# Learned estimates of DFT results for materials that may not exist

Formula	Space group	System	Theory	Remark	Result
Nb$_{3}$Zn/a-HfSiO$_{4}$ gate stack	-	-	ML-DFT-r2SCAN	a learned potential made the glass	rigid work of separation 1.31 J/m²
ScGaTe3	Pnma	-	ML-G0W0 with spin-orbit coupling	-	estimated VBM–CBM gap 1.47 eV
monoclinic AlCsP$_{2}$Se$_{2}$O$_{5}$	C2	-	ML-r²SCAN+rVV10	-	hole effective mass m$_{p}$* 2.97 mₑ
AlP/Al$_{0.1875}$Ga$_{0.8125}$As interface on Ge(001)	-	-	ML-HSE06 + SOC	this method failed a lab check	conduction band discontinuity ΔE$_{c}$ (positive if higher in Al$_{0.1875}$Ga$_{0.8125}$As) 0.48 eV
largely disordered Be$_{3}$W/a-ZrO$_{2}$ gate stack	-	-	ML-DFT-r2SCAN	a learned potential made the glass	rigid work of separation 3.63 J/m²
TlZn on amorphous ZrO2	-	-	ML-DFT-r2SCAN	a learned potential made the glass; this method failed a lab check	metal gate effective work function 3.88 eV
amorphous As28Si9Se39S24	-	-	an ML model of a learned potential	-	volumetric mass density 3.41 g/cm^3
trigonal K$_{2}$HfP$_{2}$O$_{8}$	P$\bar{3}$	-	ML-DFT-r2SCAN	-	ΔE$_{f}$ -2.84 eV/atom
triclinic W$_{2}$SrLi$_{2}$O$_{8}$	P1	-	ML-DFT-HSE06	-	estimated VBM–CBM gap 6.13 eV
rhombohedral SrI$_{2}$	R$\bar{3}$m	-	ML-r²SCAN+rVV10	without LO-TO splitting	highest-frequency Γ mode without LO–TO splitting 142 1/cm
amorphous As49Ge7Se18Te26	-	-	an ML model of a learned potential	-	volumetric mass density 4.81 g/cm^3
orthorhombic Br$_{2}$ZnO$_{2}$	Immm	(Br_Zn + Zn_Br) defect complex, charge: 0	ML-DFT-r2SCAN	-	close anti-site pair energy 2.06 eV